To the reader: each result here is what a machine-learned model estimates the named functional would give, not a calculation or measurement. Some random noise has been added.

[estimated r2SCAN] The segregation energy per dopant atom for one Zr atom in an interstitial position at the boundary between Si(111) and a film of Nb3Ga (remark: an idealized interface) is -3.3 eV.
What does estimated r2SCAN give for the best-site segregation energy (interface minus semiconductor interior) of the V (bcc)/Ge(110) heterointerface hosting S on a host lattice site (remark: an idealized interface)? -3.82 eV.
Next is Ir(001) on B-type pentoxide-type Ta2O5(110) with B at 4.1 atoms per nm² where the two meet (remark: not checked against measurements), where estimated r2SCAN puts the relaxed separation work (lower of the values for leaving the impurity on the film or on the substrate) at 0.9 J/m2.
Estimated pairing energy (isolated neutral defects minus neutral pair, positive if bound) for the 1NN complex of Ag at an interstitial site with Pt substituting for Sn in SnO (estimated HSE06): 1.4 eV.
The estimated r2SCAN segregation energy (energy change on moving the dopant from inside the semiconductor to its most stable interface site) for an extra Ag atom between lattice sites sitting between the Gd3Si5 film and the Si(110) surface (remark: an idealized interface) is -2.1 eV.
Estimated r2SCAN+rVV10 puts the relaxed work of separation (cost per unit area of detaching the film, with the impurity on the more favourable face) for K(110) on rock salt-type TaN(110) with Cr at 1.33 monolayer coverage between them (remark: this method has passed no lab check, and failed one on pairs that react) at about 0.9 J/m².
The predicted pair binding energy (energy of the isolated neutral defects minus that of the neutral pair) for Ag substituting for Ge and a single Bi atom replacing Si in adjacent positions in the SiGe lattice, using estimated HSE06, is about 1.2 eV.
The interfacial work of separation (both surfaces relaxed, impurity retained by the one that binds it more strongly) that estimated r2SCAN assigns to MgO(001) (rock salt structure) covered first with C at 1.44 monolayer coverage and then with Mg(0001) (remark: not checked against measurements) is about 0.0 J/m2.
The predicted pair binding strength (energy by which the neutral pair lies below its separate neutral constituents) for the Sc_Ge substitutional defect next to an extra Fe atom between lattice sites in SiGe, ordered as zinc blende (the real alloy is random), using estimated HSE06, is 1.84 eV.
Estimated HSE06 pair binding energy for Nb substituting for Ge as a nearest neighbour of interstitial H in SiGe, ordered as zinc blende (the real alloy is random) (remark: all defects neutral): 1.7 eV.
With exchange and correlation described by estimated HSE06, the total binding energy (neutral cluster relative to all its separate neutral parts, positive if bound) for the MgGe3V complex in Si (Fd-3m) is 4.17 eV.
Estimated HSE06 binding energy (neutral pair relative to its separate neutral parts, positive if bound) for the first-neighbour pair formed by Ni substituting for Te and a single Zr adatom in monolayer MoTe2: 1.42 eV.
The estimated HSE06 number for the binding energy (separated minus paired, all defects neutral) of a defect pair in Ge with an interstitial Zr atom next to Li occupying one Ge site is 2.9 eV.
For the nearest-neighbour pair of interstitial N and the Nb interstitial in Ge, we find the estimated HSE06 neutral-state binding energy to be 2.5 eV.
Note on 3C-SiC with interstitial Al sitting right next to the Sb_C substitutional defect: binding energy (separated minus paired, all defects neutral) with estimated HSE06 is -0.1 eV.
For the 1NN complex of a single Ta atom replacing Sn with one H atom in place of a host O atom in SnO (P4/nmm), estimated HSE06 gives the binding energy (cost of moving the two defects far apart, all species neutral) as 0.4 eV.
For reference, the estimated HSE06 neutral binding energy (referenced to the two isolated neutral defects, positive if pairing is favoured) for a pair of adjacent defects in SiGe, ordered as zinc blende (the real alloy is random) comprising the W-on-Ge substitution and S on the Si sublattice is 2.4 eV.
